About these data: all values are estimated by a machine-learned model of the named method and are neither calculated nor measured. Some random noise has been added.

With the ML-r2SCAN+rVV10 functional, the relaxed adhesion energy (work per area to split the interface, minimized over which surface keeps the impurity) for an interface holding a sheet density of 3.3e14 Cl atoms per cm² between Cr(110) and TiSi-terminated Ti5Si3(10-11) (remark: this method has passed no lab check, and failed one on pairs that react) works out to 2.1 J m-2.
The segregation energy (negative when the best interface site is more stable than a site inside the semiconductor) that ML-r2SCAN meta-GGA assigns to interstitial Co at the Si(110) face beneath a layer of YZn3 (relaxed from COD 2106397) (remark: an idealized interface) is -1.38 eV.
For a system consisting of Au(001) bonded to Ni2B(112) with 2.4 Zr atoms per square nanometre in between (remark: this method has passed no lab check, and failed one on pairs that react), the ML-r2SCAN+rVV10 work of separation is about 3.1 J m-2.
At the ML-r2SCAN meta-GGA level, the interfacial segregation energy (energy at the preferred interface site, taking the semiconductor interior as zero) for Bi occupying one Si site where amorphous Ta0.7La0.3O2.2 meets Si(001) (remark: an idealized interface; a learned potential made the glass) is -0.6 eV.
In the case of a complex of an As substitutional on Si and a Hf substitutional on Ge in zinc-blende SiGe (No. 216, compositionally ordered alloy), the pairing energy for neutral pair from neutral constituents (positive means attraction) from ML-HSE06 hybrid DFT is 1.4 eV.
For Nb at an interstitial site at an interface site in the NiAs2/Ge(001) stack (remark: an idealized interface), ML-r2SCAN meta-GGA gives the dopant segregation energy as -2.7 eV.
Going by ML-HSE06 hybrid DFT, the binding energy (positive if they attract) (between neutral defects) for a B–vacancy defect pair (B_i–V_O) in ordered Hf0.5Zr0.5O2 (Pc, monoclinic, compositionally ordered alloy) should be 0.8 eV.
We consider a defect pair of a bromine atom occupying an oxygen lattice site and an antimony atom occupying an oxygen lattice site in alpha-Al2O3, for which the ML-HSE06 hybrid DFT binding energy of the complex for neutral defects (> 0 is attractive) is 3.78 eV.
Method: ML-r2SCAN meta-GGA; property: interfacial dopant segregation energy; structure: ScGe on Si(110) with substitutional Se on the Si site at the interface (remark: an idealized interface); value: about -2.63 eV.
In the case of Pd on Hf's site next to interstitial Nb in HfO2 (Pca21), the Eb (> 0 is attractive) for neutral pair from neutral constituents from ML-HSE06 hybrid DFT is 8.28 eV.
Using ML-HSE06 hybrid DFT, we find that the pairing energy for neutral pair from neutral constituents (isolated defects minus complex) for an Au–O defect pair (Au$_{i}$–O$_{i}$) in h-boron nitride (P6$_{3}$/mmc, hexagonal) is 1.8 eV.
